Approximate values: calculated results with some random noise added.

For reference, the approximate r2SCAN 3D migration energy Em (upper bound) for Pt_i diffusion in ordered crystalline indium gallium zinc oxide (2+ charge state) is about 3.92 eV.
The table lists the approximate r2SCAN 3D migration energy Em (upper bound) for B_i diffusion in 4H-carborundum (3+ charge state) as about 3.1 eV.
Density functional theory with approximate r2SCAN puts the 3D migration energy Em (upper bound) for v_O-mediated F_O diffusion in polar orthorhombic hafnium(IV) oxide (1+ charge state) (remark: At the highest saddle the closed shell isn't the lowest electronic state; If the spin changes on the way, to 2 unpaired electrons, the barrier in r2SCAN could be as low as 2.42 eV; If the spin changes on the way, to 2 unpaired electrons, the barrier in HSE06 could be as low as 2.57 eV; In r2SCAN, in the smaller cell, this record's own spin lies at only 1.73 eV at the highest saddle of the path with 2 unpaired electrons) at 3.49 eV.
System: v_Ti-mediated Zr_Ti diffusion in rutile titanium(IV) oxide (4- charge state); functional: approximate r2SCAN; 3D migration energy Em (upper bound): about 3.37 eV.
Estimated 3D migration energy Em (upper bound) for N_i diffusion in hexagonal lanthanum sesquioxide (3+ charge state) (approximate r2SCAN): about 2.0 eV.
The approximate r2SCAN value of the 3D migration energy Em (upper bound) for As_i diffusion in α-quartz silicon(IV) oxide (1- charge state) is about 1.2 eV.
